{"compound": "Ni₂PdGe", "space_group": "P4/mmm, No. 123", "method": "ML-r2SCAN meta-GGA", "elastic constant C11 [GPa]": 284}
{"compound": "distrontium silicate (Sr₂SiO₄)", "space_group": "I4̄2m, No. 121", "method": "ML-r2SCAN meta-GGA", "elastic constant C11 [GPa]": 131}
{"compound": "CrReO₄", "space_group": "C2/m, No. 12", "method": "ML-r²SCAN+U", "elastic constant C11 [GPa]": 436}
{"compound": "Ti₄NbPt₃", "space_group": "I4/mcm, No. 140", "method": "ML-r2SCAN meta-GGA", "elastic constant C11 [GPa]": 302}
{"compound": "scandium(III) fluoride (ScF₃)", "space_group": "Pnma, No. 62", "method": "ML-r2SCAN meta-GGA", "elastic constant C11 [GPa]": 107}
{"compound": "K₇TlW₄Cl₂₄", "space_group": "P321, No. 150", "method": "ML-r²SCAN+U+rVV10", "elastic constant C11 [GPa]": 24}
{"compound": "Y₂Th₂UO₁₀", "space_group": "R3̄m, No. 166", "method": "ML-r2SCAN meta-GGA", "elastic constant C11 [GPa]": 312}
{"compound": "Dy2O2(TeO4)", "space_group": "C2/c", "method": "ML-r2SCAN meta-GGA", "elastic constant C11 [GPa]": 221}
{"compound": "La₉Co₂Cu₃", "space_group": "Fmmm, No. 69", "method": "ML-r2SCAN meta-GGA", "elastic constant C11 [GPa]": 53}
{"compound": "Ta₂Cr₂OsRu", "space_group": "Cmmm, No. 65", "method": "ML-r2SCAN meta-GGA", "elastic constant C11 [GPa]": 427}
{"compound": "SnBiAs", "space_group": "C2/m, No. 12", "method": "ML-r²SCAN+rVV10", "elastic constant C11 [GPa]": 66}
{"compound": "RaMgO₂", "space_group": "P3₁21, No. 152", "method": "ML-r2SCAN meta-GGA", "elastic constant C11 [GPa]": 131}